Note: every value here is a machine-learned estimate of the named method's result; none was calculated or measured. Some random noise has been added.

Within ML-estimated DFT (r2SCAN), the segregation energy (minimum dopant energy over interface sites minus its energy within the semiconductor) for the B_i defect at the interface of WGe₂ (MoSi2 type) on Si(111) (remark: an idealized interface) comes to about -3.8 eV.
[ML-estimated DFT (r2SCAN)] The segregation energy (minimum dopant energy over interface sites minus its energy within the semiconductor) for the Ga_Si substitutional defect at the interface that Si(001) forms with Gd (hcp) (remark: an idealized interface) is about -1.0 eV.
The entry for BaGe₆ on Si(110) with Fe at an interstitial site at the interface (remark: an idealized interface) records the ML-estimated DFT (r2SCAN) energy of segregation (dopant at the optimal interface site minus dopant in the semiconductor) as -0.8 eV.
We report the ML-estimated DFT (r2SCAN) best-site segregation energy for one Cr atom in an interstitial position located at the SiGe(001)/V₃Si boundary (remark: an idealized interface) as -2.8 eV.
Based on ML-estimated DFT (r2SCAN), the segregation energy per atom (most stable interface position minus a position inside the semiconductor) for substitutional Te on the Ge site at the interface of Ge(110) with an overlayer of NiSi (remark: an idealized interface) is estimated at -2.1 eV.
ML-estimated DFT (r2SCAN) | one Zr atom in an interstitial position at the interface of NiGe on SiGe(110) (remark: an idealized interface) | segregation energy (minimum dopant energy over interface sites minus its energy within the semiconductor) | about -2.43 eV
Q: What is the ML-estimated DFT (r2SCAN) best-site segregation energy for one Bi atom in place of a host Si atom at the plane of contact between Ta₀.₆Si₀.₄O₂.₃ and Si(001) (remark: an idealized interface; a learned potential made the glass)? A: -0.3 eV.
ML-estimated DFT (r2SCAN) predicts the best-site segregation energy for the Te_Ge substitutional defect at the interface that Ge(111) forms with Ti₂Ga₃ (relaxed from COD 1522704) (remark: an idealized interface) to be about -1.9 eV.
Estimated interfacial segregation energy for substitutional Bi on the Si site at the boundary between Si(111) and a film of Pd₂Ge (Fe2P type) (remark: an idealized interface) (ML-estimated DFT (r2SCAN)): -1.25 eV.
As for Pd at an interstitial site at the interface that Ge(111) forms with PdGe (remark: an idealized interface), the energy of segregation (dopant at the optimal interface site minus dopant in the semiconductor) with ML-estimated DFT (r2SCAN) comes out at -1.9 eV.
